Machine-learning estimates, not calculations

Q: What does surrogate r²SCAN+rVV10 give for P213 CoSi(100) on Fm-3m LaBi(100)?
A: The work of separation is 1.69 J/m^2.

Task: estimate the surrogate r²SCAN+rVV10 result for SrTl(100) on top of NbSi₂(10-10).
Answer: work of separation 2.11 J/m^2

Task: estimate the surrogate r²SCAN+rVV10 result for TaS₃(10-1) on top of SiC(110) [F-43m] (remark: this method failed a lab check: work of separation).
Answer: work of separation 0.42 J/m^2

Task: estimate the surrogate r²SCAN+rVV10 result for MoSi₂(101) on top of BaZnOS(110) (remark: this method failed a lab check: work of separation).
Answer: work of separation 2 J/m^2

Task: estimate the surrogate r²SCAN+rVV10 result for R32 Ni3Se2(10-11) on P4/mbm V3B2(100).
Answer: work of separation 3.46 J/m^2

Task: estimate the surrogate r²SCAN+rVV10 result for Hf(0001) on top of δ-NbN(100).
Answer: work of separation 3.87 J/m^2

Q: What does surrogate r²SCAN+rVV10 give for Mg(0001) on BaO(001) (rock salt structure) (remark: this method failed a lab check: a work of adhesion's change between two substrates)?
A: The work of separation is 0.63 J/m^2.

Task: estimate the surrogate r²SCAN+rVV10 result for W₂C(010) on top of rhombohedral LaAlO₃(0001) (remark: this method failed a lab check: work of separation).
Answer: work of separation 2.18 J/m^2

Q: What does surrogate r²SCAN+rVV10 give for TiAl₃(101) on top of Ba₄Sb₂O(001) (remark: this method failed a lab check: work of separation)?
A: The work of separation is 1.21 J/m^2.

Q: What does surrogate r²SCAN+rVV10 give for hexagonal GaN(10-10) on top of PbSe(100)?
A: The work of separation is 0.88 J/m^2.

Q: What does surrogate r²SCAN+rVV10 give for cubic LaAlO₃(110) on top of ScNbO₄(110)?
A: The work of separation is 2.04 J/m^2.

Task: estimate the surrogate r²SCAN+rVV10 result for Pd₃B(001) on top of GdAlO₃(001) (remark: this method failed a lab check: work of separation).
Answer: work of separation 2.1 J/m^2

Task: estimate the surrogate r²SCAN+rVV10 result for Bi₂GeTe₄(0001) on top of CaPtO₃(010).
Answer: work of separation 0.79 J/m^2

Task: estimate the surrogate r²SCAN+rVV10 result for Ti₂AlN(10-10) on top of CaTe(100) (remark: this method failed a lab check: work of separation).
Answer: work of separation 0.6 J/m^2

Task: estimate the surrogate r²SCAN+rVV10 result for LaAsTe(101) on top of BiF₃(010).
Answer: work of separation 0.85 J/m^2

Q: What does surrogate r²SCAN+rVV10 give for I4/mmm In(001) on P63/mcm Zr5Si3(10-10)?
A: The work of separation is 2.7 J/m^2.